Estimated by a model fitted to DFT

orthorhombic IrGe(001) on tetragonal Sn(110) by ML-predicted r²SCAN+rVV10 => ideal work of separation (W_sep) 1.84 J/m^2
cubic RbAu(100) on tetragonal CdSnP₂(100) by ML-predicted r²SCAN+rVV10 => ideal work of separation (W_sep) 1.18 J/m^2
orthorhombic MoP₂(010) on λ-NdBO₃(101) by ML-predicted r²SCAN+rVV10 (remark: this method failed a lab check: work of separation) => ideal work of separation (W_sep) 0.6 J/m^2
wurtzite-stannite Cu₂ZnSiS₄(110) on cubic KCl(100) by ML-predicted r²SCAN+rVV10 => ideal work of separation (W_sep) 0.25 J/m^2